Estimated by a model fitted to DFT

{"formula": "Fe(110) on TaN(10−11) (ε-TaN structure)", "xc": "ML-predicted r2SCAN+rVV10", "remark": "this method has passed no lab check, and failed one on pairs that react", "work of separation [J m-2]": 3.74}